Estimates for ideal, clean interfaces

crystal, theory, remark, work of separation [J/m²]
Im-3m Nb(110) on Fm-3m KCl(100), surrogate r²SCAN+rVV10, this method failed a lab check: work of separation, 0.37